{"compound": "ML MoSe2/NbS2", "method": "ML-r²SCAN+rVV10", "unrelaxed W_sep [J/m2]": 0.4}